Machine-learning estimates, not calculations

We ran ML-r2SCAN+rVV10 on the PtSi(100) [Pnma]/NbSe2(0001) [P6_3/mmc] interface and found that its interfacial work of separation is 1.15 J/m^2.